formula, space group, case, functional, remark, result
LiZn3Sc2Se6, P2/m, -, ML-r2SCAN+rVV10, -, formation enthalpy -1.29 eV/atom
Ti4Au2B, Fd-3m, (110) face, ML-DFT-PBEsol, -, surface formation energy 2.16 J/m2
"glassy Zn–Hf–In–O (33.4 at.% Zn, 7.7 at.% Hf, 4.1 at.% In and 54.9 at.% O)", -, -, ML-DFT (r2SCAN), a learned potential made the glass, zero-frequency dielectric constant 14.8
"glassy Si–Zr–O (32 at.% Si, 1.3 at.% Zr and 66.7 at.% O)", -, -, ML-r2SCAN with HSE06's shift, a learned potential made the glass; this method failed a lab check, predicted optical gap E_opt from Tauc extrapolation 6.60 eV
"glassy Si–Ca–O–N (28.2 at.% Si, 14.5 at.% Ca, 30.4 at.% O and 26.9 at.% N)", -, -, ML-r2SCAN+rVV10, a learned potential made the glass, formation energy E_f -2.23 eV/atom
Mo3BN5, Cm, "Mo/N site exchange, charge: 0", ML-DFT (r2SCAN), -, formation energy of a close antisite pair 9.99 eV
MgZrCo4Cu4O12, C2/c, "(010) face, from the bulk band edges", ML-r2SCAN+U, -, ionization potential (IP) 5.20 eV
amorphous Si72Al22Fe6 oxide, -, -, ML-r2SCAN+rVV10, a learned potential made the glass, density 2.43 g/cc